Properties predicted by machine learning for real and hypothetical materials.

TlAg14Sn3Hg3Se13 [P21/m]; ML-r2SCAN+rVV10; lowest volume plasmon energy E_p: 13.4 eV
monoclinic Hf₂In₁₆Si₇Zr₄ [Cm]; ML-DFT-r2SCAN; lowest volume plasmon energy E_p: 13.9 eV
tetragonal Sc₄Si₃V [I4/mcm]; ML-DFT-r2SCAN; lowest volume plasmon energy E_p: 16.2 eV
SrLa3Rh [Aem2]; ML-DFT-r2SCAN; lowest volume plasmon energy E_p: 9.6 eV
orthorhombic CaCu₃La₃Pd₃Y₂ [Pmma]; ML-DFT-r2SCAN; lowest volume plasmon energy E_p: 11.4 eV
tetragonal CuGa₁₀La₂ [I4/mmm]; ML-DFT-r2SCAN; lowest volume plasmon energy E_p: 13.7 eV
Zn2RhGa4As2 [I4/mmm]; ML-DFT-r2SCAN; lowest volume plasmon energy E_p: 15.5 eV
tetragonal BMg₂Rh₂Sr [P4/mmm]; ML-DFT-r2SCAN; lowest volume plasmon energy E_p: 11.4 eV
orthorhombic Ce₂CoSbZn [Amm2]; ML-r2SCAN+rVV10; lowest volume plasmon energy E_p: 13.6 eV
trigonal BiLa₅Sb₂Se₂ [P3̄]; ML-r2SCAN+rVV10; lowest volume plasmon energy E_p: 6.7 eV
monoclinic Cu₃La₃Ru₂ [C2/m]; ML-DFT-r2SCAN; lowest volume plasmon energy E_p: 11.5 eV
monoclinic Mg₈Pd₂Rh [C2/m]; ML-DFT-r2SCAN; lowest volume plasmon energy E_p: 11.7 eV
orthorhombic NiPtSr₆ [Amm2]; ML-r2SCAN+rVV10; lowest volume plasmon energy E_p: 5.9 eV
orthorhombic CuOU₂ [Cmcm]; ML-DFT-r2SCAN; lowest volume plasmon energy E_p: 14.1 eV
tetragonal NiP₃Rh₄Y₂ [P4̄m2]; ML-DFT-r2SCAN; lowest volume plasmon energy E_p: 18.5 eV
TiRhSb [Pnma]; ML-DFT-r2SCAN; lowest volume plasmon energy E_p: 18.6 eV